A fitted model's guesses for possibly hypothetical materials (not first-principles results).

We ran ML-r2SCAN+rVV10 with HSE06 band edges on a vacant S site (Va_S) in CdMg4Te4S [#44] (at the defect's most favorable μ limit) (remark: further charges may be stable) and found that its formation energy with Fermi level at valence band top (charge +2) is -0.23 eV.
When Ca2ZnSeS2 [Cmc21] is calculated with ML-r²SCAN, the electronic polarisability is 19.4 Å³ per formula unit.